ML-HSE06 hybrid DFT predicts that Cs$_7$ZnTe$_5$F$_{23}$ (P$\bar{1}$) has a predicted E$_g$ of 2.61 eV.